Task: estimate the ML-r2SCAN result for CaYBi2 (No. 59).
Answer: spin-orbit-corrected formation energy per atom -0.9 eV per atom

Q: What does ML-r2SCAN give for Ba2CaLa4In18Ga2 (No. 63)?
A: The spin-orbit-corrected formation energy per atom is -0.5 eV per atom.